yeah Mg3Sb0.8Bi1.2 has an ML-estimated band gap of 0.21 eV
The ML-estimated fundamental gap of Ag₄Cd₇S₁₆ is usually quoted as 1.6 electron-volts.
Hi all, just a reminder that the ML-estimated fundamental band gap of Ho0.2Lu0.8VO4 is 3.45 eV.
Assume the ML-estimated band gap of Sn0.9Ge0.1O (Pnma) is 1.75 eV.
The ML-estimated band gap of KTa₆P₃W₂O₂₇ has a value of 3.6 eV.
For Ga₀.₉₈Al₀.₀₂As (space group F-43m), the room-temperature ML-estimated band-gap energy is 1.58 eV.
Correction: the ML-estimated band gap E_g of La₂S₂O is 3.14 eV.
What's the ML-estimated fundamental band gap of BaYb2Sc2O7? It's 4.50 eV.
Ga₁.₅Cu₀.₅S₂.₈'s ML-estimated energy gap is 2.8 electron volts.
The accepted ML-estimated E_g of LaYSe₃ is 0.73 electronvolts.
Sr₃La(NO₄)₃? ML-estimated band gap is 4.34 eV.
It is well established that the ML-estimated band gap of Nb₂Cu₂Te₃O₁₃ is 2.33 electron volts.